AlGaN<sub>2</sub>(0001) with a Ni<sub>3</sub>Ge overlayer; ML-r2SCAN with HSE06 band edges (remark: this method failed a lab check); electron barrier 2.04 eV
VB2 on InP(001); ML-r2SCAN with HSE06 band edges (remark: this method failed a lab check); electron barrier 0.29 eV
GaN(000-1) with a TiIr overlayer; ML-r2SCAN with HSE06 band edges (remark: this method failed a lab check); electron barrier 0.70 eV
HfPd3 on α-Ga2O3(11-20); ML-r2SCAN with HSE06 band edges (remark: this method failed a lab check); electron barrier 0.68 eV
3C-SiC(100) with a NbPd<sub>3</sub> overlayer; ML-r2SCAN with HSE06 band edges (remark: this method failed a lab check); electron barrier 0.72 eV
Cd<sub>2</sub>SeTe(110) with a BaSi overlayer; ML-r2SCAN with HSE06 band edges (remark: this method failed a lab check); electron barrier -0.34 eV
Si(100) with a Sc<sub>3</sub>In overlayer, with interfacial Ge; ML-r2SCAN with HSE06 band edges (remark: this method failed a lab check); electron barrier 0.13 eV
CrB on CdZnTe2(001); ML-r2SCAN with HSE06 band edges (remark: this method failed a lab check); electron barrier 0.78 eV
Ge(111) with a Hf<sub>2</sub>Pd overlayer; ML-r2SCAN with HSE06 band edges (remark: this method failed a lab check); electron barrier 0.47 eV
CaAu5 on GaSb(001); ML-r2SCAN with HSE06 band edges (remark: this method failed a lab check); electron barrier 0.22 eV
VRh3 on AlN(0001); ML-r2SCAN with HSE06 band edges (remark: this method failed a lab check); electron barrier 3.31 eV
4H-SiC(000-1) with a La<sub>2</sub>Ni<sub>3</sub> overlayer; ML-r2SCAN with HSE06 band edges (remark: this method failed a lab check); electron barrier 1.49 eV